Machine-learning estimates, not calculations

| Formula | Theory | Remark | Work of separation [J/m2] |
|---|---|---|---|
| Pd7Se4 (100) [P21212]/Ta2Se (001) [P4/nmm] interface | ML-r2SCAN+rVV10 | - | 0.9 |
| YB6 (110) [Pm-3m]/GaAs (100) [F-43m] interface | ML-r2SCAN+rVV10 | this method failed a lab check: work of separation | 1.5 |